formula, space group, case, functional, remark, result
"amorphous niobium-silicon-boron (19 at.% Nb, 61 at.% Si and 20 at.% B)", -, -, ML-r²SCAN, a learned potential made the glass; the modulus is about 15% above a fully relaxed glass's, Young's modulus 135 GPa
Na₂BiPuS₄, P2/m, -, ML-HSE, -, estimated band gap 2.3 eV
GaAs/AlGaAs (Al fraction 0.1875) heterostructure on a (110) Ge substrate, -, -, ML-HSE06 + spin-orbit coupling, this method failed a lab check, electron barrier from the first layer into the second 0.1 eV
Yb₂Zn₃Ge₃, C2/m, (111) surface, ML-r²SCAN, -, adsorption energy of C by r2SCAN 3.3 eV
NbReCo, Imma, (010) surface, ML-r²SCAN, -, work function 4.4 eV
Cs₂TcCl₂F₄, Cc, -, ML-r²SCAN+rVV10, -, mean electron mass 39 m_e
Lu₂NiSb₄, P-4m2, -, ML-r²SCAN+rVV10, -, shear modulus 37 GPa
Ag₂Mo₂O₇, P-1, "point defect V_Ag⁰, Ag-rich growth conditions", ML-r²SCAN, -, defect formation energy 1.3 eV
Sr₆Sc₂AlSb₃N₁₂, I-4, -, ML-r²SCAN, -, shear modulus 48 GPa
"cubic ZrRu (110)/α-GaGeTe (0001), lattice match 2", -, -, ML-r²SCAN+rVV10, this method failed a lab check, work of separation 1.2 J/m²
orthorhombic LaRh (010)/hexagonal Be (0001), -, -, ML-r²SCAN+rVV10, this method failed a lab check, work of separation 2.3 J/m²
LaScO₃/Ba₀.₅Ca₀.₅Sn₀.₇₅Ti₀.₂₅O₃ heterostructure on a (001) SrTiO₃ substrate, -, -, an ML model of a dielectric-dependent hybrid + spin-orbit coupling, this method failed a lab check, electron barrier from the first layer into the second -1.6 eV
antimonene monolayer supported on Td-WTe₂, -, -, ML-r²SCAN+rVV10 with HSE06 band edges, this method failed a lab check, electron barrier 1.3 eV
GeSi₈C₉, P3m1, -, ML-r²SCAN, -, electronic permittivity by r2SCAN 6.7
orthorhombic Ca₂Ge, -, "point defect Co_Ca, in the growth regime where the defect forms most readily", ML-r²SCAN with HSE06 band edges, further charges may be stable, formation energy with Fermi level in mid gap 1.6 eV
monolayer PbI2 on In(001), -, -, ML-r²SCAN+rVV10, -, unrelaxed work of separation 0.2 J/m²
a-Si₂₄K₁₂Al₄O₆₀, -, -, ML-r²SCAN+rVV10, a learned potential made the glass, density 2.3 g/cm³
LaBiAl₂O₆, R3, "(2-1-16) surface, from the bulk band edges", ML-r²SCAN, -, ionization energy 6.2 eV
Zn₄Te₃S, I-42m, -, ML-HSE, -, estimated band gap 2.2 eV
ThLa2O5, C2/c, -, ML-r²SCAN, -, mean lattice thermal conductivity with one isotope of each element at 300 K by the Boltzmann equation in r2SCAN 2.9 W/(m K)
Sr₂InAlO₅, Pnma, -, ML-HSE, -, estimated band gap 3.7 eV
In2SbTe2, Cm, "(010) surface, from the bulk band edges", ML-HSE, -, ionization energy 5.1 eV
MnSnF6, R-3, -, ML-r²SCAN+U, -, mean electron mass 0.6 m_e
tetragonal Sr₃Ti₂O₇ (001) deposited on monoclinic ZrO₂ (11-1), -, -, ML-r²SCAN+rVV10 with HSE06 band edges, -, valence offset (film less substrate) 0.6 eV